Compound & Space group & Functional & Im ε$_{inter}$ at ħω = 3 eV \\
\hline
RuAuAl2 & P4/mmm & ML-r2SCAN & 10.2 \\
cubic Be1 Pd1 & #221 & ML-r2SCAN & 8.2 \\